Machine-learning estimates for materials that may not exist (not first-principles results)

We ran ML-r2SCAN on B2LuRh3 in Cmmm, #65 and found that its E_coh is 6.27 eV atom⁻¹.

When Al2CPrRe2 in P4/mmm, #123 is calculated with ML-r2SCAN, the E_coh is 6.08 eV atom⁻¹.

We ran ML-r2SCAN on CaO4Sb2 in Pmma, #51 and found that its E_coh is 4.69 eV atom⁻¹.

When AlC2InZr4 in P-6m2, #187 is calculated with ML-r2SCAN, the E_coh is 6.27 eV atom⁻¹.

When Be3F4O9RbSc3Sr3 in C2, #5 is calculated with ML-r2SCAN, the E_coh is 5.99 eV atom⁻¹.

When AuCaTa in P4/nmm, #129 is calculated with ML-r2SCAN, the E_coh is 4.85 eV atom⁻¹.

We ran ML-r2SCAN on CaLa2NiTe5 in P21/m and found that its E_coh is 4.35 eV atom⁻¹.

We ran ML-r2SCAN on Au9Ba2Mo in P4/mmm, #123 and found that its E_coh is 3.63 eV atom⁻¹.

When AsCr2Ta9 in P4/mmm, #123 is calculated with ML-r2SCAN, the E_coh is 6.86 eV atom⁻¹.

When C7H8AgN3O4 in P-1, #2 is calculated with ML-r²SCAN+rVV10, the E_coh is 4.69 eV atom⁻¹.

We ran ML-r2SCAN on Al3GaNi8Ge2Pd2 in P2/m and found that its E_coh is 4.63 eV atom⁻¹.

We ran ML-r²SCAN+rVV10 on H3Li2Mg5RbRh in Amm2, #38 and found that its E_coh is 2.33 eV atom⁻¹.